Formula & Symmetry & System & Method & Result \\
\hline
Mg4NiAu3 & P4/mmm, no. 123 & - & ML-r²SCAN & predicted bandgap energy 0.00 eV \\
LuCdZn2As3 & P-3m1, no. 164 & - & ML-r²SCAN & predicted bandgap energy 0.35 eV \\
Ca2Rh3Si5 & Ibam, no. 72 & (010)-oriented surface & ML-r²SCAN & WF 3.93 eV \\
Ca solute in Al at 450 K & - & - & ML-r²SCAN & Gibbs energy of GB segregation -1.12 eV \\